At the ML-r2SCAN with HSE06 band edges level, Nb on Hf's site in Ba3HfF10 (Cmcm) (remark: further charges may be stable) shows an acceptor level (−1/0) above Ev of 7.22 eV.
At the ML-DD-RSH-CAM level, Ni(Zn) in In2P4SnZn (I-42m) (remark: further charges may be stable) shows an acceptor level (−1/0) above Ev of 1.20 eV.
At the ML-r2SCAN+rVV10 with HSE06 band edges level, Li on Cd's site in CdBSbTe (R3m) (remark: further charges may be stable) shows an acceptor level (−1/0) above Ev of 0.02 eV.
According to ML-r2SCAN with HSE06 band edges, Vac(O) in molybdenum(V) oxide (Mo2O5) (P21) (remark: further charges may be stable) has an acceptor level (−1/0) above Ev of 1.41 eV.
According to ML-r2SCAN+rVV10 with HSE06 band edges, Ge vacancy in TlScGeS4 (P21) (remark: further charges may be stable) has an acceptor level (−1/0) above Ev of 1.32 eV.
According to ML-HSE06, Mg(Se) in CoIr2S3Se (I-4c2) (remark: further charges may be stable) has an acceptor level (−1/0) above Ev of 0.63 eV.
According to ML-DD-RSH-CAM, Fe(Mg) in Mg2SSe3Si (Pnma) (remark: further charges may be stable) has an acceptor level (−1/0) above Ev of 3.19 eV.
At the ML-HSE06 level, Zr(Sc) in InO3Sc (I4/m) (remark: further charges may be stable) shows an acceptor level (−1/0) above Ev of 4.08 eV.
According to ML-r2SCAN+rVV10 with HSE06 band edges, Vac(Te) in Mg3Se2Te (P2/c) (remark: further charges may be stable) has an acceptor level (−1/0) above Ev of 2.29 eV.
At the ML-r2SCAN+rVV10 with HSE06 band edges level, Vac(As) in AsN5 (Cm) (remark: further charges may be stable) shows an acceptor level (−1/0) above Ev of 1.79 eV.
According to ML-r2SCAN+rVV10 with HSE06 band edges, Vac(Y) in yttrium disulfide (YS2) (P21/c) (remark: further charges may be stable) has an acceptor level (−1/0) above Ev of 0.10 eV.
At the ML-r2SCAN with HSE06 band edges level, Be(B) in BFMg2O3 (Pnma) (remark: further charges may be stable) shows an acceptor level (−1/0) above Ev of 1.86 eV.
At the ML-DD-RSH-CAM level, Sc(Hf) in BaHfO8P2 (C2/m) (remark: further charges may be stable) shows an acceptor level (−1/0) above Ev of 2.66 eV.
According to ML-r2SCAN+rVV10 with HSE06 band edges, N(O) in hafnium dioxide (HfO2) (P-3m1) (remark: further charges may be stable) has an acceptor level (−1/0) above Ev of 2.14 eV.
According to ML-HSE06, B(Si) in silicon(IV) selenide (SiSe2) (P21/c) (remark: further charges may be stable) has an acceptor level (−1/0) above Ev of 0.85 eV.
At the ML-r2SCAN with HSE06 band edges level, Gd(Ca) in monocalcium silicate (CaSiO3) (C2/c) (remark: further charges may be stable; 4f levels left out) shows an acceptor level (−1/0) above Ev of 6.40 eV.